Machine-learning estimates

* YNa2RbSi6O15 in Imma, V_Rb: ML-r2SCAN with HSE06 band edges (remark: further charges may be stable) acceptor ionization energy (0/-1) 1.70 eV
* SnTeO4 in Cmcm, As_Te: ML-r2SCAN with HSE06 band edges (remark: further charges may be stable) acceptor ionization energy (0/-1) 1.34 eV
* Zn3TeSe2 in Cc, Se_Zn: ML-r2SCAN+rVV10 with HSE06 band edges (remark: further charges may be stable) acceptor ionization energy (0/-1) 1.54 eV
* Sr2Zn2O2SeS in P3m1, Ni on Zn's site: ML-DD-RSH-CAM (remark: further charges may be stable) acceptor ionization energy (0/-1) 3.22 eV
* AgMg2InTe4 in I-42m, Ag vacancy: ML-r2SCAN+rVV10 with HSE06 band edges (remark: further charges may be stable) acceptor ionization energy (0/-1) 0.17 eV
* SrY2O4 in Fd-3m, Hf on Y's site: ML-r2SCAN with HSE06 band edges (remark: further charges may be stable) acceptor ionization energy (0/-1) 5.31 eV
* AgGa2LiO4 in C2, V_Ga: ML-hybrid DFT (HSE06) (remark: further charges may be stable) acceptor ionization energy (0/-1) 1.14 eV
* NaGe3AsP2 in Pmc21, As_i: ML-hybrid DFT (HSE06) (remark: further charges may be stable) acceptor ionization energy (0/-1) 0.99 eV
* HfSe2 in P-3m1, N on Se's site: ML-hybrid DFT (HSE06) (remark: further charges may be stable) acceptor ionization energy (0/-1) 0.00 eV
* W2SeS3 in Pm, Pt on Se's site: ML-hybrid DFT (HSE06) (remark: further charges may be stable) acceptor ionization energy (0/-1) 0.84 eV
* Zn2Y6BaF24 in C2/m, V_Y: ML-r2SCAN with HSE06 band edges (remark: further charges may be stable) acceptor ionization energy (0/-1) 1.95 eV
* PuZrP3N7 in P63/m, Ga on P's site: ML-hybrid DFT (HSE06) (remark: further charges may be stable) acceptor ionization energy (0/-1) 0.18 eV
* TeSe5 in C2, Br_Se: ML-hybrid DFT (HSE06) (remark: further charges may be stable) acceptor ionization energy (0/-1) 1.01 eV
* SiTeS in Cmmm, Ti_Te: ML-r2SCAN+rVV10 with HSE06 band edges (remark: further charges may be stable) acceptor ionization energy (0/-1) 1.44 eV
* CuGeO3 in R-3, V_Cu: ML-r2SCAN with HSE06 band edges (remark: further charges may be stable) acceptor ionization energy (0/-1) 1.60 eV
* Zn3Mg2SeS4 in I-4m2, N_S: ML-r2SCAN with HSE06 band edges (remark: further charges may be stable) acceptor ionization energy (0/-1) 0.75 eV